Please note that all values here are machine-learned estimates of the indicated method's results, not actual calculations or measurements. Some random noise has been added.

The predicted E_bind for neutral defects (energy cost of separating the pair) for a vacancy of N next to Mg on N's site in Si2N2O (Cmc21), using ML-predicted HSE, is about 2.4 eV.
Checked the ML-predicted HSE binding energy (positive if they attract) (between neutral defects) for the Ru_i-Zr_i associate in silicon and got 1.28 eV.
For H on O's site next to interstitial Ti in α-Al2O3 (R-3c), the pair binding energy for neutral pair from neutral constituents (isolated defects minus complex) expected from ML-predicted HSE is about 2.8 eV.
The ML-predicted HSE prediction for the binding energy (neutral defects, positive = bound) of the Ru_{Zn}–F_{i} pair in zinc(II) oxide is about 3.50 eV.
ML-predicted r²SCAN puts the interfacial segregation energy for one niobium atom in an interstitial position at the boundary between Si(110) and a film of Ir (remark: an idealized interface) at about -2.6 eV.
The binding energy (positive if they attract) (between neutral defects) for a Be substitutional paired with a Nb substitutional in Si-I, according to ML-predicted HSE, is about 2.1 eV.
The ML-predicted r²SCAN number for the minimum segregation energy (interface minus semiconductor interior, at the most favourable site) of bismuth substituting for Si at the interface that SiGe(110) forms with Au5Sn (remark: an idealized interface) is -1.8 eV.
For the Eb (positive = bound) for neutral pair from neutral constituents of Zr on Ge's site next to interstitial Hf in zinc-blende SiGe (F-43m, an ordered alloy), ML-predicted HSE yields about 1.91 eV.
If ML-predicted HSE is used for Ga<sub>Hf</sub>–Mo<sub>i</sub> in hafnon (hafnium(IV) silicate), the resulting pairing energy for neutral pair from neutral constituents (positive if bound) is 6.62 eV.
Going by ML-predicted r²SCAN, the bulk-to-interface segregation energy for tellurium on a host lattice site at the interface that Si(001) forms with Y5Sn3 (remark: an idealized interface) should be about -2.3 eV.
The interfacial segregation energy (energy at the preferred interface site, taking the semiconductor interior as zero) obtained with ML-predicted r²SCAN for the manganese interstitial at the interface of Yb (fcc) on SiGe(110) (remark: an idealized interface) is -1.5 eV.
[ML-predicted HSE] The binding energy Eb for neutral pair from neutral constituents (energy released on pairing) for a complex of Br replacing As and Bi replacing In in CuAu-type In₀.₅Ga₀.₅As (an ordered alloy) is 0.95 eV.
